Rough figures, taken from calculations and perturbed at random

Calculations on substitutional Zn on the Al site with Si at a site normally held by Al as its nearest neighbour in α-Al2O3 with approximate HSE06 yield a CBM-referenced depth of ε(0/-2) of 0.93 eV.
With approximate HSE06, we obtain for a H_i interstitial in polar orthorhombic HfO2 [Pca21] a transition level below conduction band (+1/-1) of 2.2 eV.
With approximate HSE06, we obtain for a nearest-neighbor pair of a N atom occupying an O site and Ga replacing a Si atom in α-quartz SiO2 a transition level below conduction band (-1/-2) of 1.63 eV.
With approximate HSE06, we obtain for phosphorus on the indium site beside carbon in place of one phosphorus atom in zinc-blende InP [F-43m] a transition level below conduction band (+1/0) of 0.34 eV.